Rough figures, taken from calculations and perturbed at random

| formula | symmetry | system | theory | remark | result |
|---|---|---|---|---|---|
| monoclinic HfO2 | P21/c | In on Hf's site next to Ti on Hf's site | approximate HSE06 | - | binding energy E_b (In_{Hf}¹⁻ + Ti_{Hf}¹⁻ ⇌ (In_{Hf}-Ti_{Hf})²⁻, energy cost of separating the pair) -0.31 eV |
| alpha-alumina | - | (C_{O}–C_{O}) defect complex | approximate HSE06 | C_O–C_O(+6) may not be converged; a level of C_O–C_O may be missing | binding energy E_b (C_{O}³⁺ + C_{O}³⁺ ⇌ (C_{O}-C_{O})⁶⁺, energy cost of separating the pair) 0.28 eV |
| wurtzite ZnO | P63mc | N on O's site next to interstitial Li | approximate HSE06 | N_O–Li_i(+4) may not be converged; the host may rearrange around N_O(+3) | binding energy E_b (N_{O}³⁺ + Liᵢ¹⁺ ⇌ (N_{O}-Liᵢ)⁴⁺, energy cost of separating the pair) -1.24 eV |
| beta-Ga2O3 | C2/m | C on O's site next to Hf on Ga's site | approximate HSE06 | C_O–Hf_Ga(+5) may not be converged; the host may rearrange around C_O–Hf_Ga(+3); the host may rearrange around C_O–Hf_Ga(+5) | transition level ε(3+/5+) measured from the VBM 1.88 eV |
| silicon carbide | P6₃mc | Sn diffusing interstitially, 4H, neutral | approximate r2SCAN | r2SCAN's barrier changed by +0.55 eV from the smaller supercell to the larger, so it may not be converged in the cell's size | barrier to migration along the (0 0 1) plane 2.32 eV |
| monoclinic zirconia | - | (N_{O}–Sr_{Zr}) defect complex | approximate HSE06 | N_O–Sr_Zr(0) has rearranged away from the named sites; the host may rearrange around N_O–Sr_Zr(0) | transition level ε(0/2+) measured from the VBM 1.82 eV |
| sinoite (disilicon dinitride oxide) | - | (B_{Si}–C_{N}) defect complex | approximate HSE06 | B_Si–C_N can rearrange into a lower defect | binding energy E_b (E_F = E_v + E_g/2, energy cost of separating the pair) 0.07 eV |
| bixbyite indium oxide | - | (Ga_{In}–N_{O}) defect complex | approximate HSE06 | the host may rearrange around Ga_In–N_O(+4); N_O(+5) may not be converged | binding energy E_b (Fermi level at the host's own trapped hole's level, energy cost of separating the pair) 0.4 eV |
| molybdenum disulfide | P6₃/mmc | Sn diffusing interstitially, bulk 2H, +2 charge state | approximate HSE06 | r2SCAN's barrier changed by -0.30 eV from the smaller supercell to the larger, so it may not be converged in the cell's size | barrier to migration along the (0 0 1) plane 1.01 eV |
| gallium nitride | - | (B_{Ga}–C_{Ga}) defect complex | approximate HSE06 | - | transition level ε(1+/2+) measured from the VBM 0.2 eV |
| cubic Sc2O3 | Ia-3 | F on O's site next to a vacancy of Sc | approximate HSE06 | - | binding energy E_b (F_{O}¹⁺ + Vac_{Sc}³⁻ ⇌ (F_{O}-Vac_{Sc})²⁻, energy cost of separating the pair) 1.48 eV |
| carbon | Fd3̄m | diffusion of the Sn_{C}-Vac_{C} complex, diamond-cubic, -2 charge state | approximate r2SCAN | r2SCAN's barrier changed by -0.90 eV from the smaller supercell to the larger, so it may not be converged in the cell's size | E_mig for 3D diffusion 10.1 eV |
| AlAs | F-43m | Be migration by the vacancy mechanism, zinc-blende, on Al's site, paired with a vacancy of Al, charge -4 | approximate HSE06 | The guest and the vacancy have formal charges of one sign, so they may repel, and be kept together only by the definition | E_mig for 3D diffusion 2.11 eV |
| β-Si3N4 | P63/m | B on Si's site next to C on N's site | approximate HSE06 | - | transition level ε(1−/0) measured from the VBM 1.61 eV |
| aluminum nitride | - | Y_{Al} defect | approximate HSE06 | at or just beyond a band edge in HSE06 | transition level ε(1−/0) measured from the VBM 5.74 eV |
| silicon | - | (As_{Si}–Clᵢ) defect complex | approximate HSE06 | - | transition level ε(0/2+) measured from the VBM 0.52 eV |
| magnesium oxide | - | (Ga_{Mg}–Na_{Mg}) defect complex | approximate HSE06 | - | binding energy E_b (Ga_{Mg}¹⁻ + Na_{Mg}¹⁻ ⇌ (Ga_{Mg}-Na_{Mg})²⁻, energy cost of separating the pair) -0.57 eV |
| germanium | - | (Bi_{Ge}–P_{Ge}) defect complex | approximate HSE06 | - | binding energy E_b (Bi_{Ge}¹⁺ + P_{Ge}¹⁺ ⇌ (Bi_{Ge}-P_{Ge})²⁺, energy cost of separating the pair) -0.24 eV |
| hexagonal germanium dioxide | - | (Hf_{Ge}–Vac_{Ge}) defect complex | approximate HSE06 | Hf_Ge–v_Ge(-2) can rearrange into a lower defect; v_Ge can rearrange into a lower defect | binding energy E_b (Hf_{Ge}⁰ + Vac_{Ge}²⁻ ⇌ (Hf_{Ge}-Vac_{Ge})²⁻, energy cost of separating the pair) 1.43 eV |
| alpha-quartz SiO2 | P3221 | N on O's site next to N on O's site | approximate HSE06 | the host may rearrange around N_O–N_O(0); N_O–N_O(0) may not be converged | binding energy E_b (N_{O}⁰ + N_{O}⁰ ⇌ (N_{O}-N_{O})⁰, energy cost of separating the pair) 1.1 eV |
| ordered Hf₀.₅Zr₀.₅O₂ | Pc | (Mg_{Hf}–Mg_{Hf}) defect complex, ordered arrangement of the alloy atoms | approximate HSE06 | the host may rearrange around Mg_Hf–Mg_Hf(0); the host may rearrange around Mg_Hf(0) | binding energy E_b (Mg_{Hf}⁰ + Mg_{Hf}⁰ ⇌ (Mg_{Hf}-Mg_{Hf})⁰, energy cost of separating the pair) 2.36 eV |
| lithium tantalate | R3c | Na diffusing interstitially, rhombohedral, +1 charge state | approximate r2SCAN | - | E_mig for 3D diffusion 2.01 eV |